At the ML-r2SCAN+rVV10 level, the (0001) facet of Mg2In3VS8 (space group No. 166) (from the bulk band edges) shows an ionization energy of 5.7 eV.
According to ML-DFT (r2SCAN), dilute-limit Sc incorporation in zirconium (Zr) (space group No. 194) has a heat of solution from its element of 0.0 eV.
At the ML-DFT (r2SCAN) level, Hf2Ge2C3 (space group Fddd) shows a mean linear thermal expansion at 300 K of 7 ppm/K.
According to ML-r2SCAN+rVV10, KMgSbTe3 (space group No. 11) (temp. 300 K) has an isotopically pure lattice thermal conductivity of 0.8 W/(m K).
At the ML-DFT (r2SCAN) level, the (100) surface of Mg3Au4Zn (space group P4/mmm) shows a work function of 4.2 eV.
According to ML-DFT-PBEsol, Y4PdP3 (space group No. 139) has a shear modulus of 50 GPa.
At the ML-DFT (r2SCAN) level, dilute-limit Bi incorporation in rhenium (Re) (space group No. 194) shows a heat of solution from its element of 3.5 eV.
At the ML-DFT (r2SCAN) level, a neutral Sn vacancy in CaSn2Se5 (space group Pnma) (Sn-rich) shows a formation energy of 2.2 eV.